Throughout this document, values are a machine-learned model's estimates of what the named functional would produce, not calculations or measurements. Some random noise has been added.

For one O atom in an interstitial position adjacent to substitutional Pt on the Si site in SiGe, ordered as zinc blende (the real alloy is random), we find the surrogate HSE06 defect-pair binding energy (all species neutral, positive for attraction) to be 0.3 eV.
The pair binding energy obtained with surrogate HSE06 for the nearest-neighbour pair of one Fe atom in place of a host Si atom and one Au atom in an interstitial position in SiGe (remark: all defects neutral) is 2.0 eV.
Density functional theory with surrogate HSE06 puts the interstitial trapping energy (energy before capture minus energy after, neutral charge states throughout) for the complex formed when an extra Ti atom between lattice sites joins the Mg3V complex in germanium at 2.43 eV.
The surrogate HSE06 functional places the association energy (energy released on pairing, with all species neutral) for the first-neighbour pair formed by a single Y atom replacing Ge and the La-on-Si substitution in SiGe at 2.5 eV.
For the neutral-pair binding energy (positive when the pair is more stable than its separate neutral parts) for SiGe, ordered as zinc blende (the real alloy is random) containing the Re_Ge substitutional defect and the Sn_Ge substitutional defect as nearest neighbours, the surrogate HSE06 value is about 0.20 eV.
In this work, the total complex binding energy (summed formation energies of the neutral constituents minus that of the neutral cluster) for a vacancy decorated with one P and three Al on adjacent substitutional sites in Si (Fd-3m) at the surrogate HSE06 level is about 4.9 eV.
This section concerns the defect in germanium made by adding a single B interstitial to the vacancy-centred C4V cluster, whose sequential binding energy (energy with which the preformed neutral cluster holds one further neutral interstitial) in surrogate HSE06 is 3.9 eV.
Question: For the first-neighbour pair formed by substitutional O and Au at a site normally held by Si in silicon, what is the association energy (energy released on pairing, with all species neutral) in surrogate HSE06? Answer: 1.19 eV.
Result for N at an interstitial site bound to a single B4V defect in Si, surrogate HSE06 level, interstitial binding energy (relative to the existing neutral cluster and a distant neutral interstitial, positive if bound): 2.47 eV.
[surrogate HSE06] The binding energy (drop in energy from two distant neutral defects to one neutral pair) for a complex of a single Pd interstitial and the Fe interstitial at nearest-neighbour separation in silicon is 0.89 eV.
Within the surrogate HSE06 approximation, the defect-defect binding energy for the nearest-neighbour pair of Cl at an interstitial site and Ca on a host lattice site in Si (Fd-3m) (remark: all defects neutral) takes the value about 2.3 eV.
